Crystal & Symmetry & Method & Remark & Result \\
\hline
amorphous tin-tellurium-sulfur (18 at.% Sn, 33 at.% Te and 49 at.% S) & - & ML-r2SCAN with HSE06's shift & a learned potential made the glass; this method failed a lab check & predicted Tauc gap 0.78 eV \\
Li2CaPaCl8 & Cmmm & ML-HSE06 & - & predicted band gap 3.31 eV \\
LuNbF6 & R3 & ML-r2SCAN & - & predicted band gap 0.85 eV \\
Y$_{2}$Zr$_{3}$Ir$_{2}$ & No. 12 & ML-HSE06 & - & predicted band gap 0.00 eV \\
YTlO$_{3}$ & No. 5 & ML-r2SCAN & - & electron effective mass 0.40 electron masses \\
KSb$_{4}$F$_{13}$ & No. 87 & ML-r2SCAN+rVV10 & - & hole mass 6.1 m_e \\
TlPb$_{2}$O$_{2}$I & No. 11 & ML-r2SCAN+rVV10 & - & predicted band gap 2.31 eV \\
Sc$_{2}$CuGe$_{3}$Rh$_{2}$ & No. 25 & ML-r2SCAN & - & shear modulus 61 GPa \\